# Output of a DFT surrogate (not calculations)

crystal & symmetry & functional & result \\
\hline
AuZn$_6$Ge$_8$ & C2/m, monoclinic & ML-r²SCAN & absorptive part ε$_2$ of the interband dielectric function averaged from 800 to 2500 nm 39.7 \\
Ca$_2$As$_6$O$_{11}$ & P1, triclinic & ML-r²SCAN & max. longitudinal piezo coefficient d 13.9 pC/N \\
SrMo(PO$_4$)$_2$ & R-3, rhombohedral & ML-r2SCAN+U & phonon free energy at 200 K 75.9 meV per atom \\
YHg2In3 & R-3c & ML-r²SCAN & maximum plasma frequency 5.32 eV \\
BiCrS$_3$ & P2$_1$/m, monoclinic & ML-r2SCAN+rVV10 & average acoustic velocity 2.26 km/s \\
C$_{13}$H$_{12}$Br$_2$FeN$_3$O$_3$ & Cc, monoclinic & ML-r2SCAN+rVV10 & ρ 2.00 g/cc \\
Y$_4$CuZn$_{12}$ & R-3m, rhombohedral & ML-r²SCAN & elastic constant C$_{44}$ 38.4 GPa \\
CuTl2F8 & P21/c & ML-r²SCAN & cohesion energy 3.28 eV/atom \\